- Ag3Zr/amorphous SiO2 stack: ML-r²SCAN (remark: a learned potential made the glass) unrelaxed W_sep 0.4 J m-2
- largely disordered TiRe/amorphous HfO2 stack: ML-r²SCAN (remark: a learned potential made the glass) unrelaxed W_sep 4.0 J m-2
- Ti3In/amorphous Al2O3 stack, with 2 O/nm² at the interface: ML-r²SCAN (remark: a learned potential made the glass) unrelaxed W_sep 2.4 J m-2
- Hf3Zr/amorphous HfSiO4 stack: ML-r²SCAN (remark: a learned potential made the glass) unrelaxed W_sep 3.0 J m-2
- crystalline TaWN2/amorphous HfO2 stack, with 7 O/nm² at the interface: ML-r²SCAN (remark: a learned potential made the glass) unrelaxed W_sep 4.3 J m-2
- TiMo/amorphous Al2O3 stack: ML-r²SCAN (remark: a learned potential made the glass) unrelaxed W_sep 3.3 J m-2
- La3Pt/amorphous SiO2 stack: ML-r²SCAN (remark: a learned potential made the glass) unrelaxed W_sep 2.8 J m-2
- PdV/amorphous HfSiO4 stack: ML-r²SCAN (remark: a learned potential made the glass) unrelaxed W_sep 1.1 J m-2
- YSi3 on amorphous Al2O3 with 4.5 O/nm² between them: ML-r²SCAN (remark: a learned potential made the glass) unrelaxed W_sep 2.5 J m-2
- crystalline TaTiC2/amorphous ZrO2 stack, with 4.5 O/nm² at the interface: ML-r²SCAN (remark: a learned potential made the glass) unrelaxed W_sep 3.8 J m-2
- largely disordered Zr3Hf/amorphous ZrO2 stack: ML-r²SCAN (remark: a learned potential made the glass) unrelaxed W_sep 4.6 J m-2
- HfSr/amorphous Al2O3 stack: ML-r²SCAN (remark: a learned potential made the glass) unrelaxed W_sep 2.5 J m-2
- crystalline Hf3WN4/amorphous Al2O3 stack: ML-r²SCAN (remark: a learned potential made the glass) unrelaxed W_sep 1.1 J m-2
- PbCo3/amorphous ZrO2 stack: ML-r²SCAN (remark: a learned potential made the glass) unrelaxed W_sep 0.2 J m-2
- InSc/amorphous Al2O3 stack: ML-r²SCAN (remark: a learned potential made the glass) unrelaxed W_sep 2.3 J m-2
- Bi3In/amorphous HfO2 stack, with 4.5 O/nm² at the interface: ML-r²SCAN (remark: a learned potential made the glass) unrelaxed W_sep 2.4 J m-2
- Tl3Rh/amorphous SiO2 stack: ML-r²SCAN (remark: a learned potential made the glass) unrelaxed W_sep 0.1 J m-2
- Fe3Pt/amorphous ZrO2 stack: ML-r²SCAN (remark: a learned potential made the glass) unrelaxed W_sep 2.0 J m-2
- crystalline TaW on amorphous SiO2: ML-r²SCAN (remark: a learned potential made the glass) unrelaxed W_sep 2.3 J m-2
- crystalline TaZrN2/amorphous HfO2 stack: ML-r²SCAN (remark: a learned potential made the glass) unrelaxed W_sep 1.2 J m-2
- crystalline Nb3ScC4/amorphous HfSiO4 stack, with 7 O/nm² at the interface: ML-r²SCAN (remark: a learned potential made the glass) unrelaxed W_sep 1.6 J m-2
- FeBi on amorphous HfSiO4: ML-r²SCAN (remark: a learned potential made the glass) unrelaxed W_sep 0.1 J m-2
- Ni3Be/amorphous Al2O3 stack: ML-r²SCAN (remark: a learned potential made the glass) unrelaxed W_sep 1.9 J m-2
- CoNb/amorphous HfO2 stack, with 2 O/nm² at the interface: ML-r²SCAN (remark: a learned potential made the glass) unrelaxed W_sep 3.3 J m-2
- Ta3Sc/amorphous HfSiO4 stack, with 2 O/nm² at the interface: ML-r²SCAN (remark: a learned potential made the glass) unrelaxed W_sep 2.7 J m-2
- PbTc/amorphous Al2O3 stack: ML-r²SCAN (remark: a learned potential made the glass) unrelaxed W_sep 0.3 J m-2
- crystalline Hf3VN4/amorphous SiO2 stack: ML-r²SCAN (remark: a learned potential made the glass) unrelaxed W_sep 0.6 J m-2
- crystalline Pd/amorphous HfO2 stack: ML-r²SCAN (remark: a learned potential made the glass) unrelaxed W_sep 1.1 J m-2
- crystalline Ni3Ir/amorphous HfO2 stack: ML-r²SCAN (remark: a learned potential made the glass) unrelaxed W_sep 1.6 J m-2
- Ga3Ni/amorphous SiO2 stack: ML-r²SCAN (remark: a learned potential made the glass) unrelaxed W_sep 0.1 J m-2
- TlTa on amorphous ZrO2: ML-r²SCAN (remark: a learned potential made the glass) unrelaxed W_sep 0.6 J m-2
- Hf3Al/amorphous HfO2 stack, with 2 O/nm² at the interface: ML-r²SCAN (remark: a learned potential made the glass) unrelaxed W_sep 3.7 J m-2